Surrogate-model predictions for real and hypothetical materials:

| Formula | Symmetry | Case | Method | Remark | Result |
|---|---|---|---|---|---|
| RbMg2CaCl8 | P-1 | - | ML-r2SCAN+U+rVV10 | - | effective mass of a hole (m*<sub>h</sub>) 7.4 m_e |
| VPd3 on Si(110), with segregated Sn | - | - | ML-r²SCAN | - | interfacial energy -0.53 J/m2 |
| KCoSe<sub>2</sub> | C2/c | - | ML-HSE06 | - | ε<sub>inf</sub> 6.38 |
| Be5SeRu4 | I-4 | - | ML-r2SCAN+rVV10 | - | shear modulus of elasticity 90 GPa |
| a-Al28.6Ge9.5O61.9 | - | - | ML-r²SCAN | a learned potential made the glass | estimated band gap (tail states included) 3.81 eV |
| Al | P6/mmm | Ta at infinite dilution | ML-r²SCAN | - | heat of solution with respect to the pure elemental solute -0.57 eV |
| a-Te-K (46 at.% K, balance Te) | - | - | ML-r2SCAN+rVV10 | a learned potential made the glass | elastic modulus (E) 19.7 GPa |
| Sn<sub>2</sub>Pt<sub>2</sub>InTe<sub>4</sub> | C2/m | - | ML-HSE06 | - | estimated energy band gap 0.00 eV |
| Hg2MgSe3 | Cc | neutral Se vacancy, Se-rich | ML-r2SCAN+rVV10 | - | E<sub>f</sub> 1.82 eV |
| a-Si-Ir-Fe (22 at.% Ir and 9 at.% Fe, balance Si) | - | - | ML-r²SCAN | a learned potential made the glass | mass density 7.29 g cm⁻³ |
| Ga2CO5 | Pnnm | Ga on C's site | ML-DD-RSH-CAM | further charges may be stable | (+1/0) defect level above the top of the valence band 2.84 eV |
| junction between Hg<sub>0.3125</sub>Cd<sub>0.125</sub>Mg<sub>0.5625</sub>S<sub>0.4375</sub>Se<sub>0.5625</sub> and Zn<sub>x</sub>Cd<sub>1−x</sub>Se (x = 0.1875), pseudomorphic on In<sub>0.125</sub>Al<sub>0.875</sub>Sb(001) | - | - | ML-HSE06 + spin-orbit coupling | this method failed a lab check | conduction band lineup (second layer measured from the first layer) -0.12 eV |
| In<sub>4</sub>W<sub>6</sub>N<sub>9</sub> | R3m | - | ML-r2SCAN+rVV10 | - | bulk elastic modulus 198 GPa |
| GaAs0.75P0.25/In0.25Ga0.75As on AlAs0.9375P0.0625(001) | - | - | ML-HSE06 + spin-orbit coupling | this method failed a lab check | valence band lineup (first layer measured from the second layer) -0.17 eV |
| a-S-Sb-Se (24 at.% Sb and 6 at.% Se, balance S) | - | - | an ML model of a learned potential | - | mass density 3.47 g cm⁻³ |
| Rb<sub>3</sub>ErV<sub>2</sub>O<sub>8</sub> | P-3m1 | - | ML-r²SCAN | - | formation enthalpy -2.80 eV/atom |
| K<sub>4</sub>SrYbMg<sub>2</sub>As<sub>4</sub> | Imm2 | - | ML-r2SCAN+rVV10 | - | isotope-pure κ<sub>ph</sub> at room temperature, averaged over directions (BTE, r2SCAN) 1.42 W/(m·K) |
| Ba<sub>3</sub>In<sub>4</sub>Si<sub>6</sub>Ag<sub>2</sub>S<sub>20</sub>O<sub>2</sub> | P1 | at T = 300 K | ML-r²SCAN | - | lattice thermal conductivity κ<sub>l</sub> in the absence of isotopic disorder 0.67 W/(m·K) |
| RhPd<sub>8</sub>Au<sub>2</sub> (11-1) surface | C2/m | - | ML-r²SCAN | - | surface energy per unit area 1.65 J/m2 |
| CaLaMgNbO<sub>6</sub> | P2<sub>1</sub> | - | ML-r2SCAN+U | - | conduction-band effective mass 3.3 m_e |
| a-La-Al-O (cation ratio La:Al = 56:44) | - | - | ML-r2SCAN with HSE06's shift | a learned potential made the glass; this method failed a lab check | estimated band gap energy by the Tauc method 5.52 eV |
| Ni(111) on top of rhombohedral perovskite-type LaAlO<sub>3</sub>(10−10) | - | - | ML-r2SCAN+rVV10 with HSE06 band edges | - | electron barrier height 2.02 eV |
| Rb<sub>2</sub>LiScF<sub>6</sub> | Fm-3m | - | ML-r²SCAN | - | ε<sub>inf</sub> 2.22 |
| P63/mmc Ti3Al(0001) on I-42d AgAlSe2(101) | - | - | ML-r2SCAN+rVV10 with HSE06 band edges | this method failed a lab check | electron barrier height 0.53 eV |
| SrAu<sub>3</sub>Sc<sub>4</sub>O<sub>12</sub> (310) surface | Im-3 | - | ML-r²SCAN | - | surface energy per unit area 1.31 J/m2 |
| amorphous silicon gallium barium oxide (Si<sub>0.71</sub>Ga<sub>0.15</sub>Ba<sub>0.14</sub>O<sub>1.785</sub>) | - | - | ML-r2SCAN+rVV10 | a learned potential made the glass | mass density 3.09 g cm⁻³ |
| Ca<sub>3</sub>BeO | Pm-3m | - | ML-r²SCAN | - | formation enthalpy -1.10 eV/atom |
| cubic GeTe(100)/cubic ZnCr<sub>2</sub>O<sub>4</sub>(100) heterostructure | - | - | ML-r2SCAN+rVV10 with HSE06 band edges | - | valence band lineup (film measured from the substrate) 2.52 eV |
| Rh<sub>2</sub>IrGa<sub>3</sub> (113) surface | P4/mmm | - | ML-r²SCAN | - | surface energy per unit area 1.44 J/m2 |
| orthorhombic BaBr<sub>2</sub>(100)/rhombohedral Bi<sub>2</sub>Te<sub>3</sub>(0001) heterostructure | - | - | ML-r2SCAN+rVV10 with HSE06 band edges | - | valence band lineup (film measured from the substrate) -2.15 eV |
| RbPt2S3 | R-3m | O on S's site | ML-r2SCAN with HSE06 band edges | further charges may be stable | (0/-1) defect level above the top of the valence band 2.18 eV |
| Ba<sub>2</sub>NbO<sub>4</sub> | I4/mmm | - | ML-PBEsol + spin-orbit coupling | - | electrical resistivity at 300 K 37.1 μΩ-cm |